According to ML-r2SCAN + spin-orbit coupling, Ca1 Cd7 Ir1 Mg10 O20 [P42/mnm] has a conduction spin splitting coefficient α of 0.0000 eV Å.
At the ML-r2SCAN + spin-orbit coupling level, C14H14ClTiO4 [P-1] shows a conduction spin splitting coefficient α of 0.0000 eV Å.